Machine-learning estimates, not calculations

According to surrogate HSE06, the first-neighbour pair formed by S occupying one O site and the Na_Hf substitutional defect in monoclinic HfO2 (remark: shallow levels aren't counted) has a thermodynamic charge transition level (-1/-3) from the valence band of 2.96 eV. At the ML-HSE06 level, the first-neighbour pair formed by a single Y atom replacing Zr and substitutional W on the Zr site in monoclinic ZrO2 in P21/c (remark: shallow levels aren't counted) shows a thermodynamic +1/0 level above the valence band of 3.16 eV.